{"formula": "amorphous yttrium silicon strontium oxide (Si/(Y+Si+Sr) = 0.3, Sr/(Y+Si+Sr) = 0.24)", "xc": "an ML model of a learned potential", "mass density [g cm⁻³]": 4.3}
{"formula": "interface of β-(Al0.75In0.25)2O3 with β-Al0.5In0.25Ga1.25O3, (−201) orientation, at the in-plane lattice constant of β-Ga2O3", "xc": "an ML model of a dielectric-dependent hybrid with spin–orbit coupling", "remark": "this method failed a lab check", "electron barrier from β-Al1.5In0.5O3 into β-Al0.5In0.25Ga1.25O3 [eV]": -0.7}